Estimated by a model fitted to DFT

At the surrogate r²SCAN+rVV10 level, the cubic ScF3 (100)/tetragonal LiOH (001) interface shows a separation work of 0.15 J m-2.